the rubidium tantalum tungsten oxide RbTaWO6 (Imma) was studied in ML-HSE, where its estimated E_gap equals 4.18 eV.
Within ML-HSE, Li2HgSiSe4 (I-42m) is found to have an estimated E_gap of 2.26 eV.
Within ML-HSE, InSi2BiTe2O11 (P-1) is found to have an estimated E_gap of 4.64 eV.
Within ML-HSE, WN2Br2 (Cc) is found to have an estimated E_gap of 2.11 eV.
KBe2NH2 (Cmcm) was studied in ML-HSE, where its estimated E_gap equals 3.95 eV.
the gold tin fluoride AuSnF6 (P-3) was studied in ML-HSE, where its estimated E_gap equals 2.60 eV.
Within ML-HSE, the gadolinium tungsten oxide Gd2W4O15 (P-1) is found to have an estimated E_gap of 5.02 eV.
Within ML-HSE, YBi3Te2O12 (C2/c) is found to have an estimated E_gap of 4.14 eV.
Within ML-HSE, CuPdSe4 (C2/m) is found to have an estimated E_gap of 0.00 eV.
lanthanum zirconium oxide (P-1) was studied in ML-HSE, where its estimated E_gap equals 5.36 eV.
the cesium gold oxide Cs3AuO3 (Pm-3m) was studied in ML-HSE, where its estimated E_gap equals 2.72 eV.
Within ML-HSE, the zirconium cobalt copper antimonide ZrCo3Cu2Sb3 (P-62m) is found to have an estimated E_gap of 0.00 eV.
KSrBP2O8 (Cc) was studied in ML-HSE, where its estimated E_gap equals 7.42 eV.
the sodium scandium chromium oxide NaScCr2O8 (P-1) was studied in ML-HSE, where its estimated E_gap equals 3.63 eV.
Within ML-HSE06 with spin-orbit coupling, Ag2CdSnSeS3 (Pc) is found to have an estimated E_gap of 1.36 eV.
the calcium copper germanide Ca3Cu2Ge3 (Cmcm) was studied in ML-HSE, where its estimated E_gap equals 0.00 eV.
RbTlGeP2S3O4 (C2/c) was studied in ML-HSE, where its estimated E_gap equals 3.93 eV.
Within ML-HSE, GdFeO3-type BiRhO3 is found to have an estimated E_gap of 1.72 eV.
the zirconium neptunium tantalum nitride Zr2NpTa2N5 (Imm2) was studied in ML-HSE, where its estimated E_gap equals 0.00 eV.
Ba2Pb3O8 (C2/m) was studied in ML-HSEsol, where its estimated E_gap equals 2.46 eV.
Within ML-HSE, Be32Po7Te24Se (P-1) is found to have an estimated E_gap of 2.19 eV.
Within ML-HSE, AlGa3Ni24Ir3C (P4/mmm) is found to have an estimated E_gap of 0.00 eV.
Al17PN18 (P3m1) was studied in ML-DD-RSH-CAM, where its estimated E_gap equals 3.95 eV.
Within ML-HSE06 with spin-orbit coupling, CuCrTiS4 (F-43m) is found to have an estimated E_gap of 0.58 eV.